Surrogate-model predictions

- hexagonal CdSe (11$\bar{2}$0)/Sr$_{2}$TiO$_{4}$ (110): ML-predicted r2SCAN+rVV10 work of separation W$_{sep}$ 0.64 J/m2
- Pd$_{4}$S (110)/WC (10$\bar{1}$0): ML-predicted r2SCAN+rVV10 work of separation W$_{sep}$ 3.53 J/m2